Estimated by a model fitted to DFT

zinc selenide, migration of the tungsten interstitial, q=+6 by ML-estimated r²SCAN → migration barrier 2.22 eV
Al2O3 (R-3c), Ba migration by the interstitial mechanism, corundum, charge +2 by ML-estimated r²SCAN → migration barrier 3.37 eV
zinc-blende boron arsenide (F4̄3m), boron-vacancy-assisted migration of boron-site zirconium, q=+2 by ML-r²SCAN → migration barrier 3.7 eV
cadmium telluride, migration of the manganese interstitial, q=+2 by ML-predicted HSE06 → migration barrier 0.6 eV
zircon-type ZrSiO₄ (I4₁/amd), migration of the lanthanum interstitial, q=+3 by ML-predicted r²SCAN → migration barrier 1.27 eV
YOF (R-3m), Mn migration by the interstitial mechanism, rhombohedral, charge 0 by ML-predicted HSE06 → migration barrier 1.71 eV
Ge (Fd-3m), P migration by the vacancy mechanism, diamond-cubic, on Ge's site, paired with a vacancy of Ge, charge 0 by ML-predicted r²SCAN → migration barrier 1.31 eV
rhombohedral lithium tantalate (R3c), migration of the sulfur interstitial, q=0 by ML-r²SCAN → migration barrier 0.76 eV
bixbyite scandium oxide (Ia3̄), migration of the antimony interstitial, q=+3 by ML-HSE06 → migration barrier 1.87 eV
orthorhombic yttrium fluoride (Pnma), migration of the rhenium interstitial, q=+1 by estimated r²SCAN → migration barrier 1.67 eV
rhombohedral lanthanum aluminate (R3̄c), migration of the silicon interstitial, q=+2 by ML-predicted r²SCAN → migration barrier 1.72 eV
ZnS (F-43m), As migration by the interstitial mechanism, zinc-blende, charge -1 by ML-predicted r²SCAN → migration barrier 0.81 eV
ZrO2 (P42/nmc), Ni migration by the interstitial mechanism, tetragonal, charge +3 by ML-predicted r²SCAN → migration barrier 2.24 eV
hcp titanium (P6₃/mmc), titanium-vacancy-assisted migration of titanium-site beryllium by ML-predicted r²SCAN → migration barrier 0.86 eV
Al (Fm-3m), As migration by the vacancy mechanism, fcc, on Al's site, paired with a vacancy of Al by ML-estimated r²SCAN → migration barrier 0.88 eV
4H-silicon carbide (P6₃mc), migration of the titanium interstitial, q=+1 by ML-predicted HSE06 → migration barrier 2.98 eV
fluorite-type cobalt disilicide (Fm3̄m), silicon-vacancy-assisted migration of silicon-site carbon by estimated r²SCAN → migration barrier 1.6 eV
gallium antimonide, gallium-vacancy-assisted migration of gallium-site carbon, q=-2 by estimated r²SCAN → migration barrier 2.24 eV
GaP (F-43m), Si migration by the interstitial mechanism, zinc-blende, charge +4 by estimated r²SCAN → migration barrier 1.66 eV
bulk 2H-tungsten diselenide (P6₃/mmc), migration of the germanium interstitial, q=+2 by ML-estimated r²SCAN → migration barrier 1.42 eV
anatase titanium dioxide (I4₁/amd), migration of the yttrium interstitial, q=+3 by ML-predicted HSE06 → migration barrier 1.28 eV
zinc-blende boron nitride (F4̄3m), boron-vacancy-assisted migration of boron-site germanium, q=-2 by ML-predicted r²SCAN → migration barrier 3.56 eV
fluorite-type calcium fluoride (Fm3̄m), calcium-vacancy-assisted migration of calcium-site scandium, q=-1 by surrogate r²SCAN → migration barrier 2.53 eV
fluorite-type nickel disilicide (Fm3̄m), silicon-vacancy-assisted migration of silicon-site sulfur by ML-r²SCAN → migration barrier 1.55 eV
hexagonal lanthanum oxide (P3̄m1), migration of the tantalum interstitial, q=+2 by surrogate r²SCAN → migration barrier 1.67 eV
zinc telluride, migration of the lanthanum interstitial, q=+3 by surrogate HSE06 → migration barrier 1.3 eV
bixbyite yttrium oxide (Ia3̄), migration of the boron interstitial, q=-1 by estimated r²SCAN → migration barrier 1.75 eV
rhodium, rhodium-vacancy-assisted migration of rhodium-site germanium by estimated r²SCAN → migration barrier 1.54 eV
rutile tin dioxide (P4₂/mnm), migration of the gallium interstitial, q=+1 by ML-estimated r²SCAN → migration barrier 0.6 eV
diamond-cubic carbon (Fd3̄m), carbon-vacancy-assisted migration of carbon-site ruthenium, q=0 by ML-estimated r²SCAN → migration barrier 8.72 eV
InGaZnO4 (P2/m), Bi migration by the interstitial mechanism, ordered crystalline, charge +3 by ML-predicted r²SCAN → migration barrier 1.55 eV
hcp cobalt (P6₃/mmc), cobalt-vacancy-assisted migration of cobalt-site fluorine by estimated r²SCAN → migration barrier 0.81 eV